Estimated by a model fitted to DFT

ML-r2SCAN+rVV10 gives fcc Cu (100) on cubic RbF (100) (remark: this method failed a lab check: work of separation) an interfacial work of separation of 0.36 J/m2.
ML-r2SCAN+rVV10 predicts that monoclinic TiO (20-1) on cubic MgAg (100) has an interfacial work of separation of 1.63 J/m2.
ML-r2SCAN+rVV10 predicts that SiC (100) [F-43m] on tetragonal NaMgAs (101) has an interfacial work of separation of 2.07 J/m2.
ML-r2SCAN+rVV10 gives cubic HfN (100) on orthorhombic ScGe2 (001) an interfacial work of separation of 2.27 J/m2.
ML-r2SCAN+rVV10 predicts that rhombohedral NiS (10-11) on hexagonal MoN (11-20) has an interfacial work of separation of 2.79 J/m2.
ML-r2SCAN+rVV10 predicts that P63/mmc Nb2GaC(0001) on P63/mmc Tl(0001) has an interfacial work of separation of 2.44 J/m2.
ML-r2SCAN+rVV10 gives cubic TiN (100) on cubic TiPtGe (100) (remark: this method failed a lab check: work of separation) an interfacial work of separation of 1.7 J/m2.
ML-r2SCAN+rVV10 gives hexagonal Zr5Si3 (10-10) on cubic PtAl (110) an interfacial work of separation of 3.71 J/m2.